Calculated results with some random noise added

According to approximate HSE06, a single P atom replacing Si with one H atom in an interstitial position as its nearest neighbour in diamond cubic Si has a binding energy for all-neutral constituents of 1.25 eV. According to approximate HSE06, Si on N's site next to interstitial O in β-Si3N4 in P63/m (remark: Si_N–O_i(+1) can rearrange into a lower defect; the host may rearrange around Si_N–O_i(+1); Si_N–O_i can rearrange into a lower defect) has a binding energy (positive if they attract) (Si_N(+1) + O_i(0) → Si_N–O_i(+1)) of 2.65 eV. According to approximate HSE06, a vacancy on the oxygen site beside zirconium substituting for hafnium in monoclinic HfO2 in P21/c has a complex binding energy with E_F at the conduction band's bottom of 0.3 eV. According to approximate HSE06, the Pt interstitial, q = +2 in 3C-SiC has an activation energy for migration (in all three dimensions) of 1.99 eV. At the approximate HSE06 level, the -1 state of mobile interstitial H in germanium shows a migration barrier (in all three dimensions) of 0.4 eV. At the approximate HSE06 level, the nearest-neighbour configuration of the S_O substitutional defect and Li substituting for Ga in β-Ga2O3 shows a thermodynamic +2/0 level above the valence band of 2.11 eV. According to approximate HSE06, a complex of Si in place of one B atom and a vacant B site in cubic BN has a (-1/-2) level measured from the valence band maximum of 3.11 eV. At the approximate HSE06 level, a missing Hf atom beside a Ti_Hf substitution in hafnon, HfSiO4 (remark: the host may rearrange around Ti_Hf–v_Hf(+1)) shows a ε(+1/0) above the valence band maximum of 0.6 eV. According to approximate HSE06, the Sr_Hf-Sr_Hf complex in Hf0.5Zr0.5O2 in hafnia's polar orthorhombic form, with Hf and Zr in alternate (001) planes has a complex binding energy for total charge -2 of 0.04 eV. According to approximate r2SCAN, interstitial Pd, q = 0 in wurtzite GaN has an activation energy for migration (within the (0 0 1) plane) of 0.82 eV. According to approximate HSE06, C on Al's site next to C on Al's site in α-Al2O3 has a position of the +3/+2 level above the VBM of 0.78 eV. According to approximate HSE06, O on C's site in diamond (C) has a 0/-1 thermodynamic level (from VBM) of 3.98 eV. According to approximate HSE06, the Mg_Zr-Ti_Zr pair in monoclinic ZrO2 has a -2/-3 ionization level above the VBM of 5.45 eV. At the approximate HSE06 level, a nearest-neighbor pair of Sn replacing an In atom and N on the O site in InGaZnO4 in P2/m (an ordered alloy) shows a binding energy (positive if they attract) (N_O(0) + Sn_In(+1) → N_O–Sn_In(+1)) of -0.7 eV. According to approximate HSE06, Be on the Al sublattice adjacent to one Y atom in place of a host Al atom in wurtzite AlN in P63mc (remark: the host may rearrange around Be_Al–Y_Al(+1)) has a transition level for +1/0 relative to the VBM of 0.08 eV. According to approximate HSE06, the N_P-N_P pair in zinc-blende InP has a neutral complex dissociation energy of 0.43 eV. At the approximate HSE06 level, the V_Zn-H_i pair in zincite (ZnO) shows a Fermi-level-dependent binding energy at the valence band's top of 1.7 eV. At the approximate HSE06 level, a complex of a Mo atom occupying an In site and a N atom occupying an O site in bixbyite In2O3 in Ia-3 shows a binding energy with the Fermi level at mid-gap of 1.39 eV. At the approximate HSE06 level, Al on interstitial sites in charge state +3 in Si2N2O (orthorhombic) shows a migration barrier (along [0 0 1]) of 0.68 eV. According to approximate HSE06, interstitial Si atoms in charge state +4 in YOF (rhombohedral) (remark: In r2SCAN a form with the displaced host atom further from the guest, or the host further rearranged, lies up to 0.3 eV below the lowest compact form; In r2SCAN the search met a form with two or more host atoms on other elements' sites, 2.6 eV under the path's top; The r2SCAN search in 96 sites also met a path whose top is at only about 1.6 eV; The lowest form's or the saddle's largest moves, in the smaller cell and then in HSE06, add up to over 0.8 Å, so HSE06's value is less sure) has a migration barrier (within the (0 0 1) plane) of 2.06 eV. At the approximate HSE06 level, the +2 state of Ti interstitial in GeO2 (α-quartz) (remark: At the highest saddle the closed shell isn't the lowest electronic state) shows an energy barrier for diffusion (excluding formation) (in all three dimensions) of 2.09 eV. At the approximate r2SCAN level, the 0 state of the S interstitial in ZnSe in F-43m (zinc-blende) shows a migration barrier (in all three dimensions) of 0.41 eV. At the approximate HSE06 level, the Be_Ga-Te_As pair in CuAu-I ordered InGaAs2 in P-4m2 (an ordered alloy) shows a binding energy for all-neutral constituents of 1.09 eV.